Machine-learning estimates, not calculations

## sinoite (Si2N2O), Na-Mn pair (Na_i–Mn_i)
estimated HSE06 results
binding energy (energy cost of separating the pair) for p-type limit, EF = Ev: -1.33 eV

## corundum (Al2O3), C-La pair (C_i–La_Al)
ML-HSE06 results
remark: shallow levels aren't counted
Ec − ε(+/2+): 5.51 eV

## beta-Ga2O3, O-W pair (O_i–W_Ga)
ML-estimated HSE06 results
remark: shallow levels aren't counted
acceptor ionization energy (−/0): 3.37 eV

## polar orthorhombic HfO2 in Pca2_1, No. 29, Na-H pair (Na_i–H_i)
estimated HSE06 results
binding energy (energy cost of separating the pair) for H_i• + Na_i• -> (H_i–Na_i)••: -0.08 eV

## GaSb, vacancy-W pair (Vac_Sb–W_Ga)
estimated HSE06 results
binding energy (energy cost of separating the pair) for W_Ga• + Vac_Sb′ -> (W_Ga–Vac_Sb)×: 1.1 eV

## Ge, Cu-Sn pair (Cu_i–Sn_Ge)
ML-estimated HSE06 results
binding energy (energy cost of separating the pair) for Sn_Ge× + Cu_i• -> (Sn_Ge–Cu_i)•: 0 eV

## ZnTe, O-Te pair (O_i–Te_Zn)
estimated HSE06 results
binding energy (energy cost of separating the pair) for Te_Zn• + O_i× -> (Te_Zn–O_i)•: 0.27 eV

## C in Fd-3m, Zn migration by the interstitial mechanism, diamond-cubic, charge +1
estimated HSE06 results
migration barrier: 0.92 eV

## MgO in Fm-3m, Ni migration by the vacancy mechanism, rock-salt, on Mg's site, paired with a vacancy of Mg, charge -1
surrogate r2SCAN results
migration barrier: 2.3 eV

## cubic SiC in F-43m, No. 216, Ta diffusing interstitially, 3C, q=+2
estimated r2SCAN results
migration barrier: 1.87 eV

## GaN, S-F pair (S_N–F_N)
ML-predicted HSE06 results
binding energy (energy cost of separating the pair) for F_N•• + S_N• -> (F_N–S_N)•••: -0.79 eV

## α-quartz SiO2, O-Fe pair (O_i–Fe_Si)
ML-predicted HSE06 results
binding energy (energy cost of separating the pair) for Fe_Si′ + O_i′ -> (Fe_Si–O_i)′′: -0.28 eV